Neural-network predictions for real and hypothetical materials.

Compound  Space group  Theory  Shear modulus [GPa]
Sr8Ca7HgO16  Fmmm, orthorhombic  ML-r²SCAN  61
Mo2MnSe3  P3m1  ML-r2SCAN+rVV10  32